| Formula | Space group | Case | Functional | Remark | Result |
|---|---|---|---|---|---|
| amorphous Sb62S32Zr6 | - | - | ML-r²SCAN+rVV10 | a learned potential made the glass | gravimetric density 5.14 g/cm³ |
| CaYPt$_2$ | No. 63 | - | ML-DFT-r2SCAN | - | K$_0$ 86 GPa |
| body-centered tetragonal In(101) deposited on fluorite-type PtIn$_2$(110), lattice match 3 | - | - | ML-r²SCAN+rVV10 | this method failed a lab check | work of separation W$_{sep}$ 1.44 J m-2 |
| Mo | - | isolated Zn solute atom | ML-DFT-r2SCAN | - | heat of solution with respect to the pure elemental solute 0.47 eV |